Properties predicted by machine learning (not calculations):

| Compound | Functional | Remark | Formation energy per atom [eV per atom] |
|---|---|---|---|
| a-SiAlMgSrOxNy (Si:Al:Mg:Sr = 68:15:10:7, O:N = 81:19) | ML-r2SCAN+rVV10 | a learned potential made the glass | -2.64 |